## MnAlF5 [C2/c]
ML-r2SCAN+U and HSE06 results
sub-gap reflectivity R: 0.0308

## BaSrCaSiO5 [C2/c]
ML-r2SCAN results
ionic dielectric constant: 12.1

## AlGa2Sc [Fm-3m]
ML-r2SCAN results
reflectivity at the dip: 61.1 %

## Cs2Zn3S4 [Ibam]
ML-r2SCAN+rVV10 results
∂Eg/∂p: 92 meV/GPa